Estimated by a model fitted to DFT

Within ML-predicted r²SCAN+rVV10, the BaSrTi2O6 (110) [perovskite (100)]/NaLuS2 (10-14) interface is found to have an ideal work of separation of 1.7 J m⁻².